Machine-learning estimates, not calculations

* interface between Os (0001) and fluorite-structured CeO2 (110): surrogate r²SCAN+rVV10 (remark: this method failed a lab check: a work of adhesion's change between two substrates) work of separation 1.72 J/m²
* Pm-3m PdCu3(111) on Fm-3m Pb(100): surrogate r²SCAN+rVV10 work of separation 1.94 J/m²